# A fitted model's guesses for materials that may not exist (not first-principles results)

Formula  Space group  Case  Theory  Remark  Result
FeGeBr6  P312  -  ML-r²SCAN+U+rVV10  without LO-TO splitting  highest Γ-point phonon frequency 260 cm⁻¹
Ba0.5Ca0.5Zr0.25Sn0.75O3/PbZr0.5Ti0.5O3 heterojunction grown on BaZrO3(001)  -  -  an ML model of a dielectric-dependent hybrid with spin–orbit coupling  this method failed a lab check  conduction band offset (PbZr0.5Ti0.5O3 relative to Ba0.5Ca0.5Zr0.25Sn0.75O3) -0.2 eV
Ca3Ni/zirconia gate stack  -  -  ML-r²SCAN  a learned potential made the glass; this method failed a lab check  effective work function of the metal on the dielectric 3.6 eV
P6222 NbSi2(0001) on P-4m2 Si3Ge(210) [diamond structure (310)]  -  -  ML-r²SCAN+rVV10  this method failed a lab check  ideal work of separation (W_sep) 2.5 J m-2
silver niobate/barium stannate heterojunction grown on KNb0.25Sb0.75O3(001)  -  -  an ML model of a dielectric-dependent hybrid with spin–orbit coupling  this method failed a lab check  valence band offset (AgNbO3 relative to BaSnO3) 1.3 eV
non-crystalline Ba0.13Ga0.05Se0.82  -  -  ML-r²SCAN+rVV10  a learned potential made the glass  formation energy -0.3 eV per atom
SrSiWO6  P312  -  ML-r²SCAN  -  ε(0) 16
AlGaN (68.75% Al)/InAlN (18.75% In) heterojunction grown on ZnO(0001)  -  -  ML-HSE06 with spin–orbit coupling  this method failed a lab check  conduction band offset (In0.1875Al0.8125N relative to Al0.6875Ga0.3125N) -0.4 eV
LaBaPO  P4/nmm  lanthanum vacancy (V_La)  ML-HSE06  further charges may be stable  transition level ε(0/−) measured from the VBM 0.4 eV
BiVO4  P2/c  oxygen vacancy (Vac_O)  an ML model of the study of a defect (r²SCAN, against HSE06's band edges)  further charges may be stable  ΔHf of the defect at EF = E_VBM + Eg/2 in its most favorable growth limit -0.5 eV
zinc telluride (001)/vanadium interface  -  -  ML-r²SCAN  -  interface energy 0.9 J m-2
ordered Ga0.125Al0.875N  Cm  -  ML-r²SCANh  -  ε(0) 8